Learned estimates of DFT results for real and hypothetical materials (not first-principles results):

## monoclinic Cr3Ga12GeSi2 (C2), vacancy-mediated Ge self-diffusion, path: the easiest
ML-r2SCAN on a learned potential's paths results
migration energy barrier: 1.4 eV